ML-r²SCAN+D3 gives amorphous Al14S43Se12Te31 (remark: a learned potential made the glass) an estimated Eg (without band tails) of 1.15 eV.
ML-r²SCAN+D3 gives amorphous As62O32Si6 (remark: a learned potential made the glass) an estimated Eg (without band tails) of 1.80 eV.
ML-r²SCAN+D3 predicts that amorphous As12Sb30Te58 (remark: a learned potential made the glass) has an estimated Eg (without band tails) of 0.95 eV.
ML-r²SCAN predicts that amorphous Si0.56La0.34Y0.1O1.78 (remark: a learned potential made the glass) has an estimated Eg (with band tails) of 4.58 eV.
ML-r²SCAN+D3 predicts that amorphous B47Ga24Ge23Se6 (remark: a learned potential made the glass) has an estimated Eg (without band tails) of 1.90 eV.
ML-r²SCAN gives amorphous Si0.79La0.21OxNy (N/(N+O) = 0.29) (remark: a learned potential made the glass) an estimated Eg (with band tails) of 3.40 eV.
ML-r²SCAN+D3 predicts that amorphous Ge17Sb6Se77 (remark: a learned potential made the glass) has an estimated Eg (without band tails) of 1.64 eV.
ML-HSE06 gives amorphous Sb93Ta7 oxynitride with 20% N (remark: a learned potential made the glass) an estimated Eg (with band tails) of 2.84 eV.